1. Cs1 H6 K1 O12 Se4 (I4mm): ML-DFT-r2SCAN cohesive energy 3.5 eV atom⁻¹
2. KCoThS3 (P21/m): ML-r2SCAN+rVV10 shifted to the HSE06 gap birefringence (λ = 589 nm) 0.9